Approximate values from a learned model for materials that may not exist (not first-principles results):

ML-r2SCAN run on monoclinic Hf2CaGa3 [Cm, No. 8] finished: absorptive part ε_2 of the interband dielectric function averaged from 800 to 2500 nm = 29.1
ML-r2SCAN run on Ru2Rh3Pt4 [C2/m] finished: absorptive part ε_2 of the interband dielectric function averaged from 800 to 2500 nm = 100.7
ML-r2SCAN run on tetragonal La4Sc3In6Ga2 [I-4m2, No. 119] finished: absorptive part ε_2 of the interband dielectric function averaged from 800 to 2500 nm = 36.5
ML-r2SCAN run on monoclinic NbWGe4 [C2/m, No. 12] finished: absorptive part ε_2 of the interband dielectric function averaged from 800 to 2500 nm = 22.1
ML-r2SCAN+rVV10 run on BiOSn [R3m] finished: absorptive part ε_2 of the interband dielectric function averaged from 800 to 2500 nm = 14.2
ML-r2SCAN+rVV10 run on monoclinic Ba3Y4S8 [C2/m, No. 12] finished: absorptive part ε_2 of the interband dielectric function averaged from 800 to 2500 nm = 1.0
ML-r2SCAN+rVV10 run on monoclinic Ba2SrYGaN3 [P2/m, No. 10] finished: absorptive part ε_2 of the interband dielectric function averaged from 800 to 2500 nm = 4.3
ML-r2SCAN run on tetragonal SrCaZr2 [P4/mmm, No. 123] finished: absorptive part ε_2 of the interband dielectric function averaged from 800 to 2500 nm = 34.5